orthorhombic K₄Sb₂IBrCl₁₀(001) surface (space group #65) | ML-r²SCAN | WF: 5.75 eV
HfFeP (space group Pnma), (201) surface | ML-r²SCAN | WF: 3.88 eV
hexagonal ZnNb₃N₆(112̄2) surface (space group #193) | ML-r²SCAN | WF: 5.38 eV
cubic TiGeRe₂(331) surface (space group #225) | ML-r²SCAN | WF: 4.38 eV
Co2Te5 (space group Cmcm), (110) surface | ML-r2SCAN+rVV10 | WF: 4.86 eV
W2CuSn (space group F-43m), (110) surface | ML-GGA-PBEsol | WF: 4.72 eV
monoclinic Ta₈Co₂Cu(501̄) surface (space group #12) | ML-r²SCAN | WF: 4.35 eV
monoclinic Hf₃AsTe₃(100) surface (space group #11) | ML-GGA-PBEsol | WF: 4.40 eV
Mn2FeSi (space group F-43m), (100) surface | ML-r²SCAN | WF: 3.82 eV
AuRh2Te4 (space group C2/m), (20-1) surface | ML-r²SCAN | WF: 4.84 eV
monoclinic Sr₂Al₂Ag₇Ge₅(001) surface (space group #8) | ML-r²SCAN | WF: 3.94 eV
tetragonal ErGaCoSi₂(103) surface (space group #129) | ML-r²SCAN | WF: 4.22 eV
monoclinic Pt₂SnSb₂Te(201̄) surface (space group #4) | ML-r2SCAN+rVV10 | WF: 4.79 eV
rhombohedral Sc₂WB₆(011̄2) surface (space group #166) | ML-r²SCAN | WF: 4.05 eV
cubic HoZnSn₂(210) surface (space group #221) | ML-r²SCAN | WF: 3.95 eV
orthorhombic Ir₂Si₃(010) surface (space group #29) | ML-r²SCAN | WF: 4.82 eV
Ga2Pb2N3 (space group C2/m), (101) surface | ML-r²SCAN | WF: 3.86 eV
tetragonal Cr₆InAu₃C₄(001) surface (space group #123) | ML-r²SCAN | WF: 4.42 eV
tetragonal CaY₂Ge₂(210) surface (space group #127) | ML-r²SCAN | WF: 3.32 eV
rhombohedral Sr₂Ca₂Zn₃(101̄7) surface (space group #166) | ML-r²SCAN | WF: 2.71 eV
cubic TlIn₂Se₄(331) surface (space group #227) | ML-r2SCAN+rVV10 | WF: 5.10 eV
rhombohedral TiFeNiSi(011̄8) surface (space group #166) | ML-r²SCAN | WF: 4.39 eV
rhombohedral Ga₃Ti₃Tl₂C₂(112̄0) surface (space group #166) | ML-r²SCAN | WF: 3.91 eV
SrAu2Zn9 (space group I41/amd), (118) surface | ML-GGA-PBEsol | WF: 3.88 eV